Surrogate-model predictions

Q: What does ML-predicted DFT-HSE06 give for an Al–Ag defect pair (AlSi–AgSi) in low quartz (SiO2) (remark: shallow levels aren't counted)?
A: The E(-3/-4) - E_VBM is 5.23 eV.

Task: estimate the surrogate DFT-HSE06 result for a Na–Ca defect pair (NaIn–CaIn) in bixbyite In2O3 (No. 206).
Answer: E_bind (positive = bound) for Ca_{In}[-1] + Na_{In}[-1] → (Ca_{In}–Na_{In})[-2] 0.05 eV

Q: What does surrogate DFT-r2SCAN give for interstitial Ru (Ru_{i}) diffusion in bulk 2H-WSe2 (No. 194) (q = +2)?
A: The migration barrier is 1.51 eV.

Task: estimate the ML-estimated DFT-HSE06 result for a Co–Te defect pair (Co_{i}–Te_{As}) in zinc-blende AlAs.
Answer: E_bind (positive = bound) for Te_{As}[+1] + Co_{i}[+1] → (Te_{As}–Co_{i})[+2] -0.41 eV